# A fitted model's guesses for known or invented materials (not simulated directly)

compound  space group  system  method  remark  result
Zr4AgAlSi4  P6_3/mmc, hexagonal  (10-14) surface  ML-r2SCAN meta-GGA  -  surface energy per unit area 1.68 J m-2
bilayer WAg2Se4  -  -  ML-r2SCAN+rVV10  this method failed a lab check  work of adhesion 0.280 J m-2
amorphous As34Ga21Se26Te19  -  -  an ML model of a learned potential  -  ρ 4.82 g/cm^3
Sr4GeP4  P-43n, cubic  -  ML-r2SCAN+rVV10  -  shear modulus μ 32.5 GPa
melt-quenched amorphous Si0.58Ta0.42O1.271N0.626  -  -  ML-r2SCAN meta-GGA  a learned potential made the glass  energy of formation per atom -2.20 eV/atom
C16B17BrO  P-1, triclinic  -  ML-r2SCAN+rVV10  -  heat of formation -0.26 eV/atom
ordered Ba0.4Ca0.6Ga2Sn2  Imma, orthorhombic  single Ga ↔ Sn site swap, charge: 0  ML-r2SCAN meta-GGA  -  formation energy of a pair of neighbouring anti-site defects 0.04 eV
Pa2CBr  R-3m, rhombohedral  -  ML-HSE06 hybrid DFT  -  predicted energy band gap 0.00 eV
Ca12MgGa2Ru3  C2, monoclinic  -  ML-DFT (PBEsol)  -  resistivity ρ at 300 K 83 μΩ cm
SrMg2Mn3Ni3O12  I2_12_12_1, orthorhombic  -  ML-r2SCAN meta-GGA  -  average linear thermal expansion coefficient at 300 K 7.4 ×10⁻⁶ K⁻¹
Ta3In3Hg2S14  P42/mnm  neutral In vacancy, In-rich  ML-r2SCAN+rVV10  -  defect formation enthalpy ΔHf 3.72 eV
Td-MoTe2/1L MoSe2 junction  -  -  ML-r2SCAN+rVV10 with HSE06 band edges  this method failed a lab check  Schottky barrier to the conduction band 0.94 eV
Y6TiMn5Ni9P24  P-4m2, tetragonal  -  ML-r2SCAN+rVV10  -  heat of formation -0.87 eV/atom
Mg3V2O5  C2/m  -  ML-HSE06 hybrid DFT  -  optical permittivity ε_opt 3.87
LaIn7Se20  Cm, monoclinic  neutral Se vacancy (VSe), Se-rich limit  ML-r2SCAN meta-GGA  -  defect formation enthalpy ΔHf 0.37 eV
Tl2Sb4S7  P-1, triclinic  -  ML-HSE06 hybrid DFT  -  predicted energy band gap 2.06 eV